amorphous La78As22 oxynitride with 11% N by an ML model of a learned potential → ρ_mass 5.7 g/cc
TiNbMo2 (#123) by ML-r2SCAN → G-modulus 36 GPa
amorphous Ga0.55Se0.45 by ML-HSE06 (remark: a learned potential made the glass) → estimated band gap excluding tail states 2.3 eV
Mg7NiGe16 (#225) by ML-r2SCAN (remark: without LO-TO splitting) → highest Γ-point phonon frequency 257 cm⁻¹
fcc Rh(100) on hexagonal TlInS2(0001) by ML-r²SCAN+rVV10 (remark: this method failed a lab check) → work of separation (WoS) 1.4 J/m²
BaTiO3 (#221), Ba_Ti defect, in the growth that favours it most by ML-r²SCAN with HSE06 band edges (remark: further charges may be stable) → formation energy with the Fermi level at midgap 5.6 eV
bilayer Zn3In2S6 by ML-r²SCAN+rVV10 (remark: this method failed a lab check) → reversible work of separation per unit interface area 0.50 J/m²
Tc7SiO16 (#1), V_Si defect by ML-r²SCAN with HSE06 band edges (remark: further charges may be stable) → acceptor ionization energy (−/0) 0.8 eV
huntite (CaMg3(CO3)4), La_Mg defect by ML-r²SCAN with HSE06 band edges (remark: further charges may be stable) → acceptor ionization energy (−/0) 5.6 eV
ZrMn4Fe8 (1 1 0) (#139) by ML-r2SCAN → surface formation energy 2.2 J/m²
P-3m1 CaCd2As2(0001) on P-3m1 La2O3(0001) by ML-r²SCAN+rVV10 (remark: this method failed a lab check) → work of separation (WoS) 0.7 J/m²
BaSiTeSe2 (#62) by ML-r2SCAN → electron effective mass 0.7 mₑ
PtS2 monolayer supported on TaN(100) by ML-r²SCAN+rVV10 with HSE06 band edges (remark: this method failed a lab check) → electron Schottky barrier 1.1 eV
YGa3Ag10Rh2 (I-42m) by ML-r2SCAN → Drude plasma energy ħΩ_p 3.9 eV
Bi8Ge6O23 (P1), (11-1) surface, from the bulk band edges by ML-r2SCAN → ionization potential 6.1 eV
CsNaPrNbO5 (P4/nmm) by ML-r2SCAN → valence-band hole effective mass 2.3 mₑ